Output of a DFT surrogate for materials that may not exist (not first-principles results):

Formula; Symmetry; Case; Functional; Remark; Result
Zr3In2WS11; Cc; -; ML-r²SCAN; -; ε_inf 8.7
Al2Ta5C3; No. 166; -; ML-r²SCAN; -; intrinsic resistivity at 300 K 25.1 micro-ohm cm
amorphous Si71Cu21Ba8 oxynitride with 58% N; -; -; ML-r2SCAN+rVV10; a learned potential made the glass; E-modulus 129 GPa
TlNaCl2; No. 166; -; ML-r2SCAN+rVV10; -; elastic shear modulus 11.1 GPa
MoN/ZnSe (110) stack; -; -; ML-r²SCAN; -; interface energy -1.97 J m-2
GaInLa6B2; No. 225; -; ML-r²SCAN; -; incompressibility 46.1 GPa
ScAsS3; No. 62; Zr_Sc center; ML-HSE06; further charges may be stable; (+1/0) level relative to the valence band maximum 1.56 eV
ScYTe3; No. 12; Sc_i center, in the growth limit that most favours this defect; ML-r2SCAN+rVV10 with HSE06 band edges; further charges may be stable; energy of defect formation with the Fermi level at the gap centre -0.23 eV
CoSi2 (111)/1L GaS; -; -; ML-r2SCAN+rVV10; -; unrelaxed work of adhesion 0.30 J m-2
GaSiO3; No. 1; -; ML-DD-r2SCANH with spin-orbit coupling; -; predicted energy band gap 6.25 eV
cubic Lu2O3 (100) grown on cubic GaAs (100), fit 2; -; -; ML-r2SCAN+rVV10 with HSE06 band edges; -; valence band discontinuity ΔEv (positive if higher in the film) -3.22 eV
Ga0.0625Al0.9375Sb/GaP interface, pseudomorphic on InAs(001); -; -; ML-HSE06 with spin–orbit coupling; this method failed a lab check; valence band discontinuity ΔEv (positive if higher in the first layer) 0.09 eV